Rough figures, taken from calculations and perturbed at random

P_int in the -1 charge state in Si3N4 in P63/m (β-phase) was studied in approximate HSE06, where its migration barrier (along [0 0 1]) equals 1.2 eV. The Ta_Hf substitutional defect in the first coordination shell of N substituting for O in monoclinic HfO2 was studied in approximate HSE06, where its binding energy in the neutral charge state equals 3.59 eV. Within approximate HSE06, substitutional Cd on the Ga site and the Cd_Ga substitutional defect side by side in wurtzite GaN in P63mc is found to have a ε(0/-1) − E_V of 0.23 eV. Within approximate HSE06, zinc in place of one silicon atom paired with an iron interstitial in silicon is found to have a charge-conserving binding energy for Zn_Si(-2) + Fe_i(+1) → Zn_Si–Fe_i(-1) of 1.09 eV. Within approximate HSE06, Si vacancy in α-quartz SiO2 in P3221 (remark: v_Si(-3) may not be converged; v_Si(-4) may not be converged) is found to have a charge transition level (-3/-4) below the conduction band minimum of 2.72 eV. Sn(Ga) diffusing via V(Ga) with charge -2 in β-Ga2O3 was studied in approximate r2SCAN (remark: r2SCAN's barrier changed by -0.33 eV from the smaller supercell to the larger, so it may not be converged in the cell's size), where its kinetic barrier to long-range diffusion (along [0 1 0]) equals 2.56 eV. One C atom in place of a host N atom directly beside substitutional Be on the B site in cubic BN was studied in approximate HSE06, where its association energy for Be_B(-1) + C_N(0) → Be_B–C_N(-1) equals 0.66 eV. Within approximate HSE06, the -1 state of interstitial B in ZrSiO4 in I41/amd (zircon-type) is found to have a migration energy (in all three dimensions) of 1.16 eV. Within approximate HSE06, the Se_S-Ti_Mo complex in bulk 2H-MoS2 is found to have a binding energy (positive if they attract) (Se_S(0) + Ti_Mo(0) → Se_S–Ti_Mo(0)) of 0.09 eV. A nearest-neighbor pair of Mg substituting for Zn and substitutional Ag on the Zn sublattice in wurtzite ZnO was studied in approximate HSE06, where its location of ε(+1/0) above the valence band edge equals 0.19 eV. Within approximate HSE06, the Sc_Si substitutional defect with a single Si vacancy as its nearest neighbour in 4H-SiC (remark: Sc_Si–v_Si(-2) can rearrange into a lower defect; Sc_Si–v_Si(-3) can rearrange into a lower defect; Sc_Si–v_Si can rearrange into a lower defect) is found to have a E(-2/-3) − E_VBM of 2.34 eV. Within approximate HSE06, titanium on the zirconium site next to a F_i interstitial in monoclinic ZrO2 (remark: Ti_Zr–F_i(+1) can rearrange into a lower defect; Ti_Zr–F_i(+1) is lower with its parts further apart; the host may rearrange around Ti_Zr–F_i(+1); a lower state of Ti_Zr–F_i(+1) may be missing; Ti_Zr–F_i can rearrange into a lower defect; F_i(+1) can rearrange into a lower defect; F_i can rearrange into a lower defect) is found to have a binding energy (positive if they attract) (Ti_Zr(0) + F_i(+1) → Ti_Zr–F_i(+1)) of 0.04 eV.